Estimates for ideal, clean interfaces

Cmc21 BaMgF4 (010) on a F-43m ZnSe (100) substrate was studied in ML-estimated r²SCAN+rVV10, where its ideal work of separation (W_sep) equals 0.5 J/m^2.
Within ML-estimated r²SCAN+rVV10, I4/mcm Cr5B3(001) on I-42d ZnSiAs2(100) (remark: this method failed a lab check: work of separation) is found to have an ideal work of separation (W_sep) of 3.2 J/m^2.
Within ML-estimated r²SCAN+rVV10, Pm-3m YPt3(100) on R-3m CuGaO2(01-12) (remark: this method failed a lab check: work of separation) is found to have an ideal work of separation (W_sep) of 1.6 J/m^2.
Im-3m Li (110) on a Cmcm ZrSi (111) substrate was studied in ML-estimated r²SCAN+rVV10, where its ideal work of separation (W_sep) equals 1.6 J/m^2.
the Cu3Au (111)/brookite-structured TiO2 (001) interface was studied in ML-estimated r²SCAN+rVV10 (remark: this method failed a lab check: a work of adhesion's change between two substrates), where its separation work equals 1 J/m^2.
the Pt (001)/Al-terminated V2AlC (0001) interface was studied in ML-estimated r²SCAN+rVV10 (remark: this method has passed no lab check, and failed one on pairs that react), where its separation work equals 5.4 J/m^2.
Within ML-estimated r²SCAN+rVV10, R-3m PtCoO2 (01-12) on a Fm-3m CaTe (100) substrate (remark: this method failed a lab check: work of separation) is found to have an ideal work of separation (W_sep) of 1.1 J/m^2.
R32 Ni3Se2 (10-11) on a P4/mmm SrNb4O6 (001) substrate was studied in ML-estimated r²SCAN+rVV10, where its ideal work of separation (W_sep) equals 1.3 J/m^2.